Learned estimates of DFT results for materials that may not exist (not calculations)

With ML-r²SCAN, we obtain for YPd₆Bi (space group P4/mmm) an ε2^inter(0.5 eV) of 39.

With ML-r²SCAN, we obtain for Ca₂Zn₁₂PtPb (space group C2/m) an ε2^inter(0.5 eV) of 124.

With ML-r²SCAN, we obtain for Ti₄BPtAuC (space group Cmcm) an ε2^inter(0.5 eV) of 65.

Calculations on BaNi₄In₄ (space group P4₂/nmc) with ML-r²SCAN yield an ε2^inter(0.5 eV) of 81.

With ML-r²SCAN, we obtain for Sc6PtZn5 (space group Cmmm) an ε2^inter(0.5 eV) of 49.

With ML-r²SCAN, we obtain for Er₂TaTi₅B₅Ir₈ (space group P6/mmm) an ε2^inter(0.5 eV) of 43.

Calculations on YGa₂Al (space group Cmcm) with ML-r²SCAN yield an ε2^inter(0.5 eV) of 50.

Calculations on TiNbAl (space group P6₃/mmc) with ML-r²SCAN yield an ε2^inter(0.5 eV) of 52.